| formula | space group | case | functional | remark | result |
|---|---|---|---|---|---|
| La2NS | P63/mmc | - | ML-PBEsol | - | ρ(300 K) 40.8 μΩ·cm |
| double perovskite Nd2ZnIrO6(001) surface | - | from the bulk band edges | ML-r2SCAN | 4f levels left out | ionization energy 3.67 eV |